compound & method & unrelaxed work of separation [J/m²] \\
\hline
1L PbI₂/Ir(110) interface & ML-r2SCAN+rVV10 & 1.34 \\
1L ZrSe₂/CoSi₂(111) interface & ML-r2SCAN+rVV10 & 0.69 \\
1L ZrSe₂/TiC(100) interface & ML-r2SCAN+rVV10 & 0.54 \\
monolayer GeSe on Pd(110) & ML-r2SCAN+rVV10 & 3.49 \\
1L WS₂/ZrSiSe interface & ML-r2SCAN+rVV10 & 0.30 \\
1L Bi₂Te₃/Pb(110) interface & ML-r2SCAN+rVV10 & 0.45 \\
1L Bi₂Te₃/Ru(0001) interface & ML-r2SCAN+rVV10 & 1.90 \\
1L PdSe₂/In(001) interface & ML-r2SCAN+rVV10 & 0.68 \\